CuSn$_{3}$Si$_{2}$ (P1); ML-r2SCAN; estimated electronic band gap 0.00 eV
Hf2TcAl (P4/mmm), (111) surface; ML-PBEsol; E$_{vac}$ − E$_{F}$ 4.38 eV